Machine-learning estimates for possibly hypothetical materials (not first-principles results)

compound & symmetry & functional & refractive index perpendicular to the c axis at 589 nm \\
\hline
tetragonal Mn1 Rh2 S4 Si1 & I-42m & ML-r2SCAN shifted to the HSE06 gap & 3.51 \\
Cs4WO5 & I4/m & ML-r2SCAN shifted to the HSE06 gap & 1.87 \\
rhombohedral As1 Br3 O4 Pb3 & R3m & ML-r2SCAN+rVV10 shifted to the HSE06 gap & 2.16 \\
Rb6CoS4 & P63mc & ML-r2SCAN+rVV10 shifted to the HSE06 gap & 1.96 \\
BiOF & P4/nmm & ML-r2SCAN shifted to the HSE06 gap+SOC & 2.30 \\
trigonal Ca2 H6 O6 Pt1 & P-3 & ML-r2SCAN+rVV10 shifted to the HSE06 gap & 1.88 \\
rhombohedral barium cadmium sulfide BaCdS$_2$ & R-3m & ML-r2SCAN+rVV10 shifted to the HSE06 gap & 2.47 \\
trigonal Hf2 N2 S1 & P-3m1 & ML-r2SCAN shifted to the HSE06 gap & 2.87 \\
rhombohedral cadmium magnesium oxide CdMgO$_2$ & R-3m & ML-r2SCAN shifted to the HSE06 gap & 2.02 \\
β1-F6K2Th & - & ML-r2SCAN shifted to the HSE06 gap+SOC & 1.51 \\
tetragonal Br3 K7 O2 & I4/mmm & ML-r2SCAN+rVV10 shifted to the HSE06 gap & 1.67 \\
rhombohedral strontium plutonium bromide SrPuBr$_6$ & R-3 & ML-r2SCAN+rVV10 shifted to the HSE06 gap & 2.08 \\
tetragonal Cl5 Cs2 O1 U1 & I4mm & ML-r2SCAN+U shifted to the HSE06 gap & 1.71 \\
BaCa2AtO6 & R3 & ML-r2SCAN shifted to the HSE06 gap & 2.23 \\
tetragonal Ba1 Li2 S4 Si1 & I-42m & ML-r2SCAN shifted to the HSE06 gap & 2.17 \\
trigonal potassium vanadium oxide K$_3$V$_3$O$_8$ & P-3m1 & ML-r2SCAN+U shifted to the HSE06 gap & 2.05 \\